| compound | method | interface dipole [eV] |
|---|---|---|
| orthorhombic ThS2 (011) grown on monoclinic SrSiO3 (10-1) | ML-r2SCAN+rVV10 | 0.9 |
| cubic BaF2 (111) grown on cubic Ba2MgWO6 (110) | ML-r2SCAN+rVV10 | -0.8 |
| fcc Ag (100) grown on monoclinic Te2O5 (100) | ML-r2SCAN+rVV10 | -2.3 |
| hexagonal MoTe2 (0001) grown on tetragonal SnO2 (100), coincidence cell 4 | ML-r2SCAN+rVV10 | -1.2 |